Estimated by a model fitted to DFT

bulk hexagonal BN, nearest-neighbour pair of F at an interstitial site and Sn substituting for B | estimated HSE06 (remark: shallow levels aren't counted) | transition level above valence band (0/-1): 4.82 eV